# Surrogate-model predictions for materials that may not exist (not simulated directly)

compound & functional & remark & ΔVT [V] \\
\hline
a-SiO₂/(Tl,Ce)Ox/a-HfO₂ (Tl:Ce = 75:25 in the interlayer) & ML-DFT-r2SCAN & a learned potential made the glass; this method failed a lab check; the HfO2 is largely crystalline & -0.86 \\
amorphous SiO2/HfO2 with an oxide layer of 75% Ta and 25% Pr & ML-DFT-r2SCAN & a learned potential made the glass; this method failed a lab check; the HfO2 is largely crystalline & -0.24 \\